formula & symmetry & system & method & result \\
\hline
Sc4GeIn & P2_1/m & - & ML-r2SCAN meta-GGA & formation energy per atom including spin-orbit coupling -0.56 eV/atom \\
YS3O9 & Cc & - & ML-r2SCAN meta-GGA & hole DOS mass mdh 14.5 m₀ \\
hexagonal zirconium (0001) deposited on tetragonal yttrium disilicide (001), fit 2 & - & - & ML-r2SCAN+rVV10 & Φ(Zr) − Φ(YSi2) -0.16 eV \\
CdAgLaAs2 & P3m1 & - & ML-r2SCAN+SOC & r2SCAN-calculated gap including spin-orbit effects 0.64 eV \\
magnesium chromate & P2/c & neutral oxygen monovacancy, μ_O at the O-rich limit & ML-r2SCAN meta-GGA & total magnetic moment change ΔM 2.12 Bohr magnetons \\
MgCoGa & I4mm & - & ML-r2SCAN meta-GGA & interband ε2 at 3 eV 19.0 \\
dibenzotetrathiafulvalene & P-1 & - & ML-r2SCAN+rVV10 & estimated direct-gap volume deformation potential aV 0.92 eV \\
AlPd2Mg & Imma & - & ML-r2SCAN meta-GGA & N(EF) with SOC 0.349 per eV per atom \\